Output of a DFT surrogate for materials that may not exist (not simulated directly).

K3Ba6V3Cd2O16 (Cmmm)
functional: ML-r2SCAN
high-frequency dielectric constant ε∞ (r2SCAN): 4.32